Estimated by a model fitted to DFT

monoclinic HfO2, V_O-Cu_i pair
functional: surrogate HSE06
remark: shallow levels aren't counted
E(+1/0) − E_VBM: 4.88 eV

Al2O3, Au interstitial in charge state +3, θ-phase
functional: surrogate r2SCAN
energy barrier for diffusion (excluding formation): 1.11 eV

SiC, interstitial Mo atoms in charge state +2, 4H
functional: estimated r2SCAN
activation energy for migration: 3.12 eV

α-quartz SiO2, Hf-on-Si substitution immediately neighbouring one As atom in place of a host Si atom
functional: ML-HSE06
remark: shallow levels aren't counted
+1/-1 thermodynamic level (from VBM): 4.12 eV